| Formula | Space group | Theory | Result |
|---|---|---|---|
| RaCe<sub>2</sub>In<sub>4</sub>Te<sub>3</sub>Se<sub>7</sub> | C2, monoclinic | ML-r²SCAN | ΔE to next CB (same spin) 0.0 eV |
| Ba<sub>2</sub>Al<sub>3</sub>ZnSn<sub>3</sub>F<sub>3</sub> | P4/nmm, tetragonal | ML-r²SCAN | stiffness matrix element C<sub>33</sub> 70 GPa |